According to ML-r2SCAN meta-GGA, the V-Nb-Sn compound V5NbSn3 (P2/m) has a maximum sphere-projected spin moment of 1.52 μ_B.